Estimated by a model fitted to DFT

* ZrN(110) (rock salt type) covered by Al3Sc(111): estimated r2SCAN+rVV10 (remark: this method has passed no lab check, and failed one on pairs that react) work of separation W_sep 2.97 J m⁻²
* P63/mmc AuSn(10-10) on P4/mbm V3B2(201): estimated r2SCAN+rVV10 work of separation W_sep 2.64 J m⁻²
* Pm-3m TiRu(100) on P63mc CdSe(11-20): estimated r2SCAN+rVV10 (remark: this method failed a lab check: work of separation) work of separation W_sep 1.97 J m⁻²
* Pnma Ni2Ge(100) on Fd-3m YPt2(110): estimated r2SCAN+rVV10 work of separation W_sep 3.25 J m⁻²
* HfO2(110) (Pca21)/GaF3(01-12) (R-3c): estimated r2SCAN+rVV10 work of separation W_sep 1.22 J m⁻²
* P6/mmm MgB2(0001) on P4/nmm SnO(001): estimated r2SCAN+rVV10 (remark: this method failed a lab check: work of separation) work of separation W_sep 1.52 J m⁻²
* Pbcn W2C(101) on I41/amd GdVO4(100): estimated r2SCAN+rVV10 (remark: this method failed a lab check: work of separation) work of separation W_sep 2.07 J m⁻²
* P3121 BeF2(10-11) on P42/mnm SnO2(110): estimated r2SCAN+rVV10 work of separation W_sep 1.33 J m⁻²